Estimated by a model fitted to DFT

tetragonal TiGa3(001) on hexagonal Ti2AlN(0001) was studied in ML-predicted r2SCAN+rVV10, where its work of separation per unit area equals 4.5 J m-2.
tetragonal ZnSnAs2(100) on tetragonal AlGaAs2(100) [zincblende (110)] was studied in ML-predicted r2SCAN+rVV10, where its work of separation per unit area equals 1.12 J m-2.
Within ML-predicted r2SCAN+rVV10, orthorhombic ScGe(111) on tetragonal CaO2(001) (remark: this method failed a lab check: work of separation) is found to have a work of separation per unit area of 5.62 J m-2.
orthorhombic Pd2B(010) on cubic Li2Te(111) was studied in ML-predicted r2SCAN+rVV10 (remark: this method failed a lab check: work of separation), where its work of separation per unit area equals 1.11 J m-2.
Within ML-predicted r2SCAN+rVV10, orthorhombic ZnAs(010) on cubic SrO(100) is found to have a work of separation per unit area of 0.68 J m-2.
Within ML-predicted r2SCAN+rVV10, Pm-3m ScRh3(110) on Fm-3m Na2S(111) (remark: this method failed a lab check: work of separation) is found to have a work of separation per unit area of 1.19 J m-2.
Within ML-predicted r2SCAN+rVV10, cubic K(110) on orthorhombic NiSb2(101) is found to have a work of separation per unit area of 1.09 J m-2.
R-3m PdCoO2(01-12) on Pnnm CrB4(001) was studied in ML-predicted r2SCAN+rVV10, where its work of separation per unit area equals 2.87 J m-2.
hexagonal Zn(0001) on rhombohedral CdCN2(11-20) was studied in ML-predicted r2SCAN+rVV10 (remark: this method failed a lab check: work of separation), where its work of separation per unit area equals 0.77 J m-2.
Within ML-predicted r2SCAN+rVV10, hexagonal Sc5Si3(10-10) on cubic Ir(100) is found to have a work of separation per unit area of 5.57 J m-2.
Pm-3m Pd3Sn(100) on P21/c Co2Al9(001) was studied in ML-predicted r2SCAN+rVV10, where its work of separation per unit area equals 4.38 J m-2.
P-3m1 Ag2F(01-11) on Fm-3m ScS(100) was studied in ML-predicted r2SCAN+rVV10, where its work of separation per unit area equals 1.75 J m-2.
cubic Nb(111) on rhombohedral RbDyS2(10-14) was studied in ML-predicted r2SCAN+rVV10 (remark: this method failed a lab check: work of separation), where its work of separation per unit area equals 1.76 J m-2.
hexagonal NdGa2(0001) on orthorhombic W2C(101) was studied in ML-predicted r2SCAN+rVV10, where its work of separation per unit area equals 3.83 J m-2.
Within ML-predicted r2SCAN+rVV10, tetragonal LaOF(001) on cubic PbSe(100) is found to have a work of separation per unit area of 0.61 J m-2.
orthorhombic Na2S5(110) on cubic InP(110) was studied in ML-predicted r2SCAN+rVV10, where its work of separation per unit area equals 0.48 J m-2.